Estimates, from a fitted model

The ML-estimated melting point T_m of DyAuCl₆ [P1̄] lies near 643 kelvin.
fwiw the ML-estimated melting point of OsBi2 is 1378 kelvin
Note that the room-temperature ML-estimated melting point of K₈CeO₆ is 1400 K.
Just to confirm, the room-temperature ML-estimated melting point of Dy₂₆Mg₈In₉ is 1010 kelvin.